Machine-learning estimates for materials that may not exist.

When amorphous Ta77Si13Y10 oxide is calculated with ML-r²SCAN (remark: a learned potential made the glass), the static dielectric constant is 15.7. When a (100) slab of Cu₅Si₄ (space group P2₁/m) is calculated with ML-r²SCAN, the WF is 4.69 eV. When the tetragonal AgLaOS (001)/rhombohedral Bi₂Te₂S (0001) heterojunction is calculated with ML-r²SCAN+rVV10 with HSE06 band edges, the valence band offset Ev(AgLaOS) − Ev(Bi₂Te₂S) is 0.56 eV. We ran ML-r²SCAN on AlHf3N5 (space group I-42d) and found that its high-frequency dielectric constant ε∞ is 7.92.